A fitted model's guesses

[ML-r2SCAN with HSE06's shift] melt-quenched amorphous Hf0.7Al0.3O1.487N0.242 (remark: a learned potential made the glass; this method failed a lab check): predicted Tauc gap = 4.35 eV